ML estimates for possibly hypothetical materials:

ML-r2SCAN+rVV10 with HSE06 band edges predicts that Pnma Ca2SiO4(110) on Pnma CsPbBr3(010) has a valence-band offset (Ca2SiO4 minus CsPbBr3) of -2.08 eV.
ML-r2SCAN+rVV10 predicts that the PtCoO2(01−12) (delafossite type)–AgMg(110) interface (remark: this method failed a lab check) has an ideal work of separation (W_sep) of 2.34 J/m2.
ML-r2SCAN+rVV10 predicts that C16H15IO5 in #4 has a hole effective mass m_p* of 9.3 m0.
ML-HSE06 predicts that Ni2InAlO5 in #11 has a high-frequency dielectric constant ε_∞ of 3.92.